Estimates, from a fitted model

Columns: ML-estimated band-gap energy [eV]; ML-estimated thermal conductivity [W/(m K)]
Cs<sub>2</sub>Zn<sub>3</sub>Te<sub>4</sub>O<sub>12</sub>, 4.1 1.0
Li<sub>0.02</sub>Mg<sub>0.98</sub>O, 7.8 34
Sr<sub>2</sub>Sn<sub>2</sub>MoPb<sub>2</sub>O<sub>11</sub>, 3.0 1.1
K<sub>0.01</sub>Rb<sub>0.99</sub>In<sub>5</sub>Te<sub>8</sub>, 1.3 0.59
Al<sub>0.43</sub>Ga<sub>0.57</sub>P, 2.4 29
Ni<sub>0.8</sub>Cu<sub>0.2</sub>O, 2.5 12
EuErCuSe<sub>3</sub>, 1.8 1.3
Re<sub>2</sub>SBr<sub>2</sub>, 1.6 2.3
Al3Zn3In5Bi6Te24, 0.63 0.50
Ba<sub>2</sub>MgSi<sub>2</sub>S<sub>6</sub>O, 4.3 1.1
La2CoPO6, 2.5 2.6
Rb<sub>0.05</sub>K<sub>2.95</sub>SiTe<sub>3</sub> (C2/m), 2.5 0.74
NaZn<sub>2</sub>GaO<sub>4</sub>, 3.6 9
Mg<sub>3</sub>HgS<sub>4</sub>, 3.1 2.5
Ce<sub>6</sub>Sn<sub>3.6</sub>Ge<sub>0.4</sub>S<sub>17</sub>, 1.6 0.9
BeAlSiH, 1.0 16
LiNdO2, 5.1 2.5
Cu<sub>1.9</sub>Bi<sub>0.1</sub>O, 2.2 2.7
Ba<sub>3</sub>Zn<sub>2</sub>IrO<sub>9</sub>, 1.0 2.0
Mn<sub>0.98</sub>Ge<sub>0.02</sub>Te<sub>2</sub>, 0.78 1.7
As<sub>6</sub>PdSe<sub>10</sub>, 1.3 1.5
BaZrS1.9Se1.1, 1.6 1.3
AlV(SeO<sub>4</sub>)<sub>2</sub>, 2.8 2.3
In0.31Ga0.69P, 2.2 17
HfS<sub>1.96</sub>O<sub>0.04</sub>, 2.0 6.5
Pr<sub>2.4</sub>Dy<sub>1.6</sub>Se<sub>3</sub>O<sub>4</sub>, 1.9 2.4
Bi2Te0.8Se2.2, 0.24 1.0
BaS3WBr2, 2.4 0.78
LaS<sub>3</sub>, 2.4 2.2
SrK<sub>2</sub>SiSe<sub>4</sub>, 3.3 0.9
Yb<sub>0.75</sub>Ho<sub>1.25</sub>O<sub>3</sub> (Ia-3), 4.6 5.2
Ti<sub>0.94</sub>Ca<sub>0.06</sub>O<sub>2</sub>, 3.2 4.6